BaSnO3/SrZr0.25Hf0.75O3 on Sr0.5Pb0.5Hf0.75Ti0.25O3(001) was studied in an ML model of a dielectric-dependent hybrid + SOC (remark: this method failed a lab check), where its conduction band offset (second layer relative to the first layer) equals 2.98 eV.